Machine-learning estimates, not calculations

formula, method, remark, ideal work of separation [J/m^2]
cubic MgPd(110)/rock-salt TbAs(100) junction, surrogate r²SCAN+rVV10, -, 1.5
tetragonal Sn(110)/cubic PbS(110) junction, surrogate r²SCAN+rVV10, this method failed a lab check: work of separation, 0.76
rock-salt HoS(100)/cubic Fe(110) junction, surrogate r²SCAN+rVV10, -, 2
cubic RbI(100)/cubic LiBr(100) junction, surrogate r²SCAN+rVV10, -, 0.18